Compound	Space group	Method	Effective mass of a hole (m*h) [m_e]
LaAuS2	Pbcm, no. 57	ML-r2SCAN	0.9
GdLaO2I2	P4mm	ML-r2SCAN+rVV10	1.1
Cs3K9Cr4O16F4	P-43m	ML-r2SCAN	17
C24H30Sr2Mo2O10	P-1, no. 2	ML-r2SCAN+rVV10	23
MgCaVO4	C2/m	ML-r2SCAN+U	8
Mg(BF4)F	C2/c, no. 15	ML-r2SCAN+rVV10	10
CuZnF5	C2/c, no. 15	ML-r2SCAN	2.5
CaSO4	P4_32_12, no. 96	ML-r2SCAN	7